compound & functional & remark & tensile modulus [GPa] \\
\hline
a-Sb$_{37}$In$_{26}$Te$_{37}$ & ML-r²SCAN+rVV10 & a learned potential made the glass & 29 \\
amorphous Nb61W30In9 oxide & ML-r²SCAN+rVV10 & a learned potential made the glass & 48 \\
a-As$_{37}$B$_{15}$Se$_{48}$ & ML-r²SCAN+rVV10 & a learned potential made the glass & 19 \\
amorphous 26.1Ga$_{2}$O$_{3}$-50.7SnO$_{2}$-12.7In$_{2}$O$_{3}$-10.4B$_{2}$O$_{3}$ (mol%) & ML-r²SCAN+rVV10 & a learned potential made the glass & 115 \\
a-Zr$_{0.86}$Al$_{0.14}$O$_{1.452}$N$_{0.319}$ & ML-r²SCAN+rVV10 & a learned potential made the glass & 147 \\
amorphous Sb68Zr19Al13 oxide & ML-r²SCAN+rVV10 & a learned potential made the glass & 97 \\
amorphous 50.9SiO$_{2}$-21.2B$_{2}$O$_{3}$-27.9GeO$_{2}$ (mol%) & ML-r²SCAN+rVV10 & a learned potential made the glass & 44 \\
a-Zr$_{0.58}$Si$_{0.23}$Ti$_{0.19}$O$_{1.085}$N$_{0.61}$ & ML-r²SCAN+rVV10 & a learned potential made the glass & 143 \\
amorphous Fe51Mo32Co17 & ML-r2SCAN & a learned potential made the glass; the modulus is about 15% above a fully relaxed glass's & 157 \\
a-Sb$_{21}$As$_{9}$Te$_{70}$ & ML-r²SCAN+rVV10 & a learned potential made the glass & 21 \\
amorphous 85SnO$_{2}$-15SiO$_{2}$ (mol%) & ML-r²SCAN+rVV10 & a learned potential made the glass & 113 \\
a-Co$_{45}$B$_{41}$Ti$_{10}$W$_{4}$ & ML-r2SCAN & a learned potential made the glass; the modulus is about 15% above a fully relaxed glass's & 235 \\
amorphous Ge47Au44P9 oxide & ML-r²SCAN+rVV10 & a learned potential made the glass & 49 \\
amorphous In52Ca24Si24 oxide & ML-r²SCAN+rVV10 & a learned potential made the glass & 87 \\
amorphous 47.3SiO$_{2}$-42.9HfO$_{2}$-9.9Y$_{2}$O$_{3}$ (mol%) & ML-r²SCAN+rVV10 & a learned potential made the glass & 99 \\
Fe$_{63}$B$_{27}$Ti$_{10}$ metallic glass & ML-r2SCAN & a learned potential made the glass; the modulus is about 15% above a fully relaxed glass's & 185 \\